Estimates for ideal, clean interfaces

MgSe$_{2}$ (110)/NaAlF$_{4}$ (010) by ML-estimated r2SCAN+rVV10 => work of interfacial separation 0.22 J m⁻²
Ag$_{3}$PO$_{4}$ (100)/SnF$_{4}$ (001) by ML-estimated r2SCAN+rVV10 => work of interfacial separation 0.45 J m⁻²